Surrogate-model predictions

[ML-r2SCAN+rVV10] Fd-3m LiGa(111) on Cmcm BaPd(111): W_sep = 1.11 J/m2
[ML-r2SCAN+rVV10] Pd2B(101) grown on Ti2N(110): W_sep = 4.41 J/m2
[ML-r2SCAN+rVV10] Ti2O(10-10) grown on RbLuO2(0001) (remark: this method failed a lab check: work of separation): W_sep = 0.49 J/m2
[ML-r2SCAN+rVV10] Ni3B(010) grown on ZrRu(100): W_sep = 5.22 J/m2
[ML-r2SCAN+rVV10] LaP(100) grown on SrCaGe(100): W_sep = 0.8 J/m2
[ML-r2SCAN+rVV10] TaNi2(110) grown on Sr2TiO4(001) (remark: this method failed a lab check: work of separation): W_sep = 1.78 J/m2
[ML-r2SCAN+rVV10] I4/mmm In(101) on R-3c FeBO3(10-14) (remark: this method failed a lab check: work of separation): W_sep = 0.78 J/m2
[ML-r2SCAN+rVV10] Li3Sb(111) grown on Na2Se(111): W_sep = 0.67 J/m2